Estimates for ideal, clean interfaces

Formula & Theory & Remark & Work of separation [J/m²] \\
\hline
R-3c Ni3C(11-23) on Cmcm TiSi2(010) & estimated r2SCAN+rVV10 & - & 4.6 \\
orthorhombic RuB$_2$(100) with a MAX-phase Ti$_2$GaN(0001) overlayer & estimated r2SCAN+rVV10 & - & 4.9 \\
cubic CuI(110) with a tetragonal Ni$_3$P(110) overlayer & estimated r2SCAN+rVV10 & this method failed a lab check: work of separation & 1 \\
triclinic CaGe$_2$O$_5$(100) with a tetragonal MoO$_2$(100) overlayer & estimated r2SCAN+rVV10 & this method failed a lab check: work of separation & 1.2 \\